Estimated by a model fitted to DFT

formula	method	remark	result
CsCl-type PrHg (100)/monoclinic Ga2O3 (100) interface	surrogate r2SCAN+rVV10	this method failed a lab check: work of separation	separation work 1.86 J/m²
cubic SrMg (110)/spinel ZnAl2S4 (110) interface	surrogate r2SCAN+rVV10	this method failed a lab check: work of separation	separation work 1.2 J/m²
cubic ZrO2 (111)/orthorhombic CaSc2O4 (001) interface	surrogate r2SCAN+rVV10	-	separation work 1.86 J/m²
Fd-3m LaRu2(111) on Fm-3m Mg2Sn(111)	surrogate r2SCAN+rVV10	this method failed a lab check: work of separation	separation work 2.06 J/m²
rhombohedral Ba2NF (10-14)/monoclinic CaGa4O7 (110) interface	surrogate r2SCAN+rVV10	-	separation work 1.65 J/m²
P63mc MoN(10-10) on R-3m PtCoO2(0001)	surrogate r2SCAN+rVV10	-	separation work 5.28 J/m²
B2 TbMg (110)/hexagonal NbAu2 (10-10) interface	surrogate r2SCAN+rVV10	-	separation work 3.2 J/m²
orthorhombic Nb3B4 (001)/tetragonal RbAlF4 (100) interface	surrogate r2SCAN+rVV10	this method failed a lab check: work of separation	separation work 0.65 J/m²
P4/mbm Nb3B2(110) on P63/mcm Y5Ge3(10-10)	surrogate r2SCAN+rVV10	-	separation work 3.91 J/m²
hexagonal NbSe2 (0001)/orthorhombic AlO2H (100) interface	surrogate r2SCAN+rVV10	this method failed a lab check: work of separation	separation work 0.24 J/m²
hexagonal CaP (10-10)/cubic NaCl (100) interface	surrogate r2SCAN+rVV10	-	separation work 0.56 J/m²
Be (0001) coating on AlF3 (01−12)	surrogate r2SCAN+rVV10	this method failed a lab check: a work of adhesion's change between two substrates	ideal work of separation (W_sep) 0.36 J/m²
D03 Fe3Al (100)/cubic CuI (110) interface	surrogate r2SCAN+rVV10	this method failed a lab check: work of separation	separation work 1.39 J/m²
cubic Li2Te (110)/trigonal MgAl2C2 (10-11) interface	surrogate r2SCAN+rVV10	-	separation work 0.46 J/m²
half-Heusler DyNiSb (110)/orthorhombic KAs (001) interface	surrogate r2SCAN+rVV10	-	separation work 0.88 J/m²
tetragonal MnIr (101)/cubic CdTe (111)A interface	surrogate r2SCAN+rVV10	this method failed a lab check: work of separation	separation work 1.42 J/m²